Estimated by a model fitted to DFT

Q: What does surrogate r2SCAN+rVV10 give for Pm-3m BaNbO3(110) on R-3m Ba3As2O8(0001) (remark: this method failed a lab check: work of separation)?
A: The interface separation energy is 0.6 J m-2.